According to ML-r2SCAN+rVV10, amorphous Si-Ba-Zr-O (cation ratio Si:Ba:Zr = 64:29:7) (remark: a learned potential made the glass) has an energy of formation of -3.17 eV per atom.
At the ML-r2SCAN+rVV10 level, amorphous Si-Li-B-O (cation ratio Si:Li:B = 59:29:12) (remark: a learned potential made the glass) shows an energy of formation of -2.82 eV per atom.
According to ML-r2SCAN+rVV10, amorphous S8Si18Se74 (remark: a learned potential made the glass) has an energy of formation of -0.19 eV per atom.
According to ML-r2SCAN+rVV10, amorphous Ga36Bi35Te29 oxide (remark: a learned potential made the glass) has an energy of formation of -1.50 eV per atom.
At the ML-r2SCAN+rVV10 level, amorphous (B<sub>0.74</sub>Al<sub>0.26</sub>)<sub>2</sub>O<sub>3</sub> (remark: a learned potential made the glass) shows an energy of formation of -2.69 eV per atom.
According to ML-r2SCAN+rVV10, amorphous Al<sub>24.1</sub>Hf<sub>13.7</sub>Y<sub>5.2</sub>O<sub>28.5</sub>N<sub>28.5</sub> (remark: a learned potential made the glass) has an energy of formation of -2.44 eV per atom.
At the ML-r2SCAN+rVV10 level, amorphous Si<sub>34.9</sub>Al<sub>1.1</sub>O<sub>49.3</sub>N<sub>14.7</sub> (remark: a learned potential made the glass) shows an energy of formation of -2.44 eV per atom.
At the ML-r2SCAN+rVV10 level, amorphous (Te<sub>0.52</sub>Ge<sub>0.36</sub>Si<sub>0.12</sub>)O<sub>2</sub> (remark: a learned potential made the glass) shows an energy of formation of -1.52 eV per atom.
At the ML-r2SCAN+rVV10 level, amorphous Hf<sub>23.5</sub>Al<sub>11.7</sub>Y<sub>5.3</sub>O<sub>34</sub>N<sub>25.6</sub> (remark: a learned potential made the glass) shows an energy of formation of -2.71 eV per atom.
At the ML-r2SCAN+rVV10 level, amorphous Zr<sub>14.5</sub>Hf<sub>14.2</sub>Nb<sub>7.6</sub>O<sub>38.2</sub>N<sub>25.5</sub> (remark: a learned potential made the glass) shows an energy of formation of -2.72 eV per atom.
At the ML-r2SCAN level, amorphous Ca86Y14 (remark: a learned potential made the glass) shows an energy of formation of 0.09 eV per atom.
According to ML-r2SCAN+rVV10, amorphous Ti-Al-Nb-Bi-O (cation ratio Ti:Al:Nb:Bi = 71:24:2:3) (remark: a learned potential made the glass) has an energy of formation of -3.23 eV per atom.
According to ML-r2SCAN+rVV10, amorphous Al-Bi-Ti-O (cation ratio Al:Bi:Ti = 51:26:23) (remark: a learned potential made the glass) has an energy of formation of -2.77 eV per atom.
According to ML-r2SCAN+rVV10, gallium-aluminum-carbon glass (36 at.% Ga, 25 at.% Al and 39 at.% C, mass density 1.639 g cm⁻³) (remark: a learned potential made the glass) has an energy of formation of 0.27 eV per atom.
At the ML-r2SCAN+rVV10 level, amorphous Y55Ti45 oxynitride with 39% N (remark: a learned potential made the glass) shows an energy of formation of -2.87 eV per atom.
According to ML-r2SCAN+rVV10, amorphous Hf54Mg46 oxide (remark: a learned potential made the glass) has an energy of formation of -3.44 eV per atom.